Surrogate-model predictions

When migration of the copper interstitial in MgO (magnesia) (-1 charge state) is calculated with surrogate HSE06, the migration barrier is 0.71 eV.

We ran ML-estimated r2SCAN on migration of the carbon interstitial in α-quartz germanium oxide (+4 charge state) and found that its migration barrier is 1.31 eV.

When migration of the molybdenum interstitial in garnet Y₃Al₅O₁₂ (+2 charge state) is calculated with ML-estimated HSE06, the migration barrier is 1.17 eV.

When migration of the iron interstitial in diamond-cubic carbon (neutral) is calculated with estimated r2SCAN, the migration barrier is 1.26 eV.

When migration of the boron interstitial in monoclinic hafnium dioxide (-1 charge state) is calculated with ML-estimated r2SCAN, the migration barrier is 1.81 eV.

When V_Ca-mediated Ta_Ca diffusion in fluorite-type calcium fluoride (neutral) is calculated with estimated HSE06, the migration barrier is 2.8 eV.

We ran ML-predicted r2SCAN on migration of the tungsten interstitial in GaP (gallium(III) phosphide) (+2 charge state) and found that its migration barrier is 1.19 eV.

When migration of the molybdenum interstitial in rutile stannic oxide (+4 charge state) is calculated with ML-predicted HSE06, the migration barrier is 1.41 eV.